Approximate values from a learned model for real and hypothetical materials (not simulated directly).

ML-r²SCAN with HSE06 band edges run on MgHfO3 (space group C2/c), Hf on Mg's site (remark: further charges may be stable) finished: (0/1+) defect level above the top of the valence band = 5.4 eV
ML-DD-RSH-CAM run on HfSe2 (hafnium diselenide) (space group P-3m1, No. 164), F substitutional on Se (remark: further charges may be stable) finished: (0/1+) defect level above the top of the valence band = 1.2 eV
ML-r²SCAN with HSE06 band edges run on NbLaCa2O6 (space group R3, No. 146), F substitutional on O (remark: further charges may be stable) finished: (0/1+) defect level above the top of the valence band = 4.4 eV
ML-hybrid DFT (HSE06) run on PtTiGe (space group F-43m, No. 216), Al substitutional on Ge (remark: further charges may be stable) finished: (0/1+) defect level above the top of the valence band = 0.0 eV
ML-hybrid DFT (HSE06) run on orthorhombic cadmium diphosphide, C substitutional on P (remark: further charges may be stable) finished: (0/1+) defect level above the top of the valence band = 0.4 eV
ML-hybrid DFT (HSE06) run on PbNa2S2 (space group P-3, No. 147), F substitutional on S (remark: further charges may be stable) finished: (0/1+) defect level above the top of the valence band = 1.9 eV
ML-hybrid DFT (HSE06) run on TiMnKCl6 (space group C2/c, No. 15), Au substitutional on Mn (remark: further charges may be stable) finished: (0/1+) defect level above the top of the valence band = 0.6 eV
ML-hybrid DFT (HSE06) run on ordered Ga0.5Al0.5N (space group Pna2_1, No. 33), O substitutional on N (remark: further charges may be stable) finished: (0/1+) defect level above the top of the valence band = 4.3 eV
ML-r²SCAN with HSE06 band edges run on BaCu(SeO4)2 (space group P-1), O vacancy (remark: further charges may be stable) finished: (0/1+) defect level above the top of the valence band = 1.1 eV
ML-r²SCAN+rVV10 with HSE06 band edges run on ordered AgInSe0.5S1.5 (space group C2, No. 5), Sr substitutional on Ag (remark: further charges may be stable) finished: (0/1+) defect level above the top of the valence band = 1.3 eV
ML-hybrid DFT (HSE06) run on NiB4O7 (space group Pmn21), B vacancy (remark: further charges may be stable) finished: (0/1+) defect level above the top of the valence band = 0.8 eV
ML-r²SCAN with HSE06 band edges run on In2Sr3O6 (space group I4/mmm, No. 139), vacancy on the In sublattice (remark: further charges may be stable) finished: (0/1+) defect level above the top of the valence band = 0.7 eV
ML-r²SCAN with HSE06 band edges run on Sc2S3 (scandium(III) sulfide) (space group C2/m, No. 12), La substitutional on Sc (remark: further charges may be stable) finished: (0/1+) defect level above the top of the valence band = 0.0 eV
ML-r²SCAN with HSE06 band edges run on BiScB2O6 (space group R-3, No. 148), Tm substitutional on Bi (remark: further charges may be stable; 4f levels left out) finished: (0/1+) defect level above the top of the valence band = 0.7 eV
ML-r²SCAN with HSE06 band edges run on Zn2BaGe2O7 (space group Cmcm, No. 63), Ba-on-Zn antisite defect (remark: further charges may be stable) finished: (0/1+) defect level above the top of the valence band = 0.8 eV
ML-r²SCAN+rVV10 with HSE06 band edges run on Te (tellurium) (space group P3_121, No. 152), Cu interstitial (remark: further charges may be stable) finished: (0/1+) defect level above the top of the valence band = 0.6 eV
ML-hybrid DFT (HSE06) run on Cd2MgTeS2 (space group Cmc2_1, No. 36), In substitutional on Cd (remark: further charges may be stable) finished: (0/1+) defect level above the top of the valence band = 2.4 eV
ML-hybrid DFT (HSE06) run on InAlN2 (space group Pmc21), Si on Al's site (remark: further charges may be stable) finished: (0/1+) defect level above the top of the valence band = 2.5 eV
ML-DD-RSH-CAM run on Cu3TaS4 (space group P-43m), S vacancy (remark: further charges may be stable) finished: (0/1+) defect level above the top of the valence band = 1.3 eV
ML-r²SCAN with HSE06 band edges run on Ga4Y2Sr6O15 (space group C2, No. 5), Si substitutional on Ga (remark: further charges may be stable) finished: (0/1+) defect level above the top of the valence band = 5.0 eV
ML-hybrid DFT (HSE06) run on C10H11N3O3 (space group Cc, No. 9), H interstitial (remark: further charges may be stable) finished: (0/1+) defect level above the top of the valence band = 1.6 eV
ML-r²SCAN with HSE06 band edges run on ordered In0.125Al0.875N (space group Cm, No. 8), Hf substitutional on Al (remark: further charges may be stable) finished: (0/1+) defect level above the top of the valence band = 4.4 eV
ML-r²SCAN with HSE06 band edges run on Zn3SeTe2 (space group Cc), Te on Zn's site (remark: further charges may be stable) finished: (0/1+) defect level above the top of the valence band = 0.7 eV
ML-DD-RSH-CAM run on Bi2In2Al6Te8S3 (space group R-3m, No. 166), H interstitial (remark: further charges may be stable) finished: (0/1+) defect level above the top of the valence band = 0.6 eV